Rough figures, taken from calculations and perturbed at random

Crystal  Space group  Case  Method  Remark  Result
monoclinic hafnium(IV) oxide  -  Nb-O pair (Nb_Hf–O_i)  approximate HSE06  Nb_Hf–O_i(+1) is lower with its parts further apart  (+2/+1) double donor level above the valence band 1.02 eV
sapphire (aluminum(III) oxide)  -  La-Mg pair (La_Al–Mg_Al)  approximate HSE06  the host may rearrange around La_Al–Mg_Al(+1)  (+1/0) donor level above the valence band 0.4 eV
wurtzite GaN  P63mc  Mg on Ga's site next to Zn on Ga's site  approximate HSE06  -  complex binding energy (positive means attraction) for neutral defects -0.1 eV